Compound & Symmetry & Theory & Predicted Eg [eV] \\
\hline
LuYO₂(O₂) & No. 11 & ML-HSE06 & 5.77 \\
double perovskite barium gadolinium niobate & No. 87 & ML-HSE06 & 4.53 \\
radium strontium gallium oxide RaSr₃Ga₁₆O₂₈ & No. 112 & ML-HSE06 & 4.38 \\
Fr2NaYbI6 & Fm-3m & ML-HSE06 & 1.46 \\
silver zinc fluoride AgZn₂F₆ & No. 14 & ML-HSE06 & 2.77 \\
VO(SeO₄) & No. 15 & ML-HSE06 & 2.91 \\
Mg4Pt4Zn7GeSe16 & P1 & ML-HSEsol & 0.80 \\
zinc aluminum oxide ZnAl₁₀O₁₆ & No. 8 & ML-DD-r2SCANH with spin-orbit coupling & 8.17 \\
Li₁₂Cr₃Co₂Ge₄F₃₃ & No. 143 & ML-HSE06 & 3.84 \\
CaHfSi2O7 & C2 & ML-HSE06 & 6.96 \\
RbKAgSeCl & No. 42 & ML-HSE06 & 1.82 \\
ZnV2O4(OLi)4 & C2 & ML-HSE06 & 5.04 \\